Source of all values: a machine-learned model estimating the named method's output, not calculations or measurements. Some random noise has been added.

If surrogate HSE06 hybrid DFT is used for a defect pair of a H-for-O substitution and a Te-for-O substitution in corundum (Al<sub>2</sub>O<sub>3</sub>), the resulting binding energy (neutral pair from neutral constituents, positive = bound) is about 0.8 eV.
For the work of separation after relaxation of the Pb (001)-on-LaB6 (111) interface carrying Cl at 7.4 atoms per nm² (remark: this method has passed no lab check, and failed one on pairs that react), surrogate r2SCAN+rVV10 yields about 0.7 J m-2.
The binding energy (positive if they attract) (between neutral defects) obtained with surrogate HSE06 hybrid DFT for an Ag–Hf defect pair (Ag_{Zr}–Hf_{i}) in baddeleyite (ZrO2) is about 8.4 eV.
With surrogate r2SCAN+rVV10, the film-substrate work of separation (including relaxation, with the impurity remaining on the surface where it is more stable) for the Hf (0001)-on-Mo-terminated Mo3Si (110) interface carrying 0.91 ML of Cl (remark: this method has passed no lab check, and failed one on pairs that react) is 0.7 J m-2.
In the surrogate HSE06 hybrid DFT description of Cl on Si's site next to Sn on Si's site in diamond cubic Si (Fd-3m), the complex binding energy for neutral defects (positive = bound) is 0.8 eV.
We report the surrogate HSE06 hybrid DFT pair binding energy (isolated defects minus complex) for neutral pair from neutral constituents for the sulfur–platinum complex (S_i–Pt_i) in diamond (carbon) as 6.2 eV.
The surrogate HSE06 hybrid DFT binding energy (energy released when two neutral defects form a neutral pair) for Cd on the W sublattice immediately neighbouring the V_S defect in 1L WS2 is about 2.11 eV.
The entry for the complex formed when Zn at an interstitial site joins a complex of one vacancy and two Bi on adjoining lattice sites in silicon records the surrogate HSE06 hybrid DFT attachment energy (one extra neutral interstitial joining a neutral cluster, positive if bound) as 3.7 eV.
This section concerns the B–B complex (B_{Si}–B_{i}) in zircon-type ZrSiO4, whose complex binding energy (neutral defects, positive means attraction) in surrogate HSE06 hybrid DFT is 6.95 eV.
With the surrogate HSE06 hybrid DFT functional, the incremental interstitial binding energy for one Nb atom in an interstitial position trapped by a complex of one vacancy and three Al on adjoining lattice sites in Si (remark: all defects neutral) works out to 1.8 eV.
The entry for Bi (0001) deposited over C at 1.62 monolayer coverage on YVO4 (100) (remark: this method failed a lab check: a work of adhesion's change between two substrates) records the surrogate r2SCAN+rVV10 work of adhesion (energy per area to part the interface into relaxed surfaces, leaving the impurity where the energy is lower) as 0.25 J m-2.
As for F at an interstitial site at the interface of Si (111) with an overlayer of Nb6C5 (relaxed from COD 1536531) (remark: an idealized interface), the segregation energy (best interface site versus semiconductor bulk, negative values favour pile-up) with surrogate r2SCAN meta-GGA comes out at -1.3 eV.
For one N atom in an interstitial position where Sc (hcp) meets Ge (110) (remark: an idealized interface), the solute segregation energy (energy with the dopant at its preferred interface site less that with it in the semiconductor) at the surrogate r2SCAN meta-GGA level of theory is -3.92 eV.
The interfacial work of separation (both surfaces relaxed, impurity retained by the one that binds it more strongly) obtained with surrogate r2SCAN meta-GGA for an overlayer of Zn (0001) on C-terminated WC (0001) with 13.7 H atoms per square nanometre at the buried interface (remark: not checked against measurements) is 0.2 J m-2.
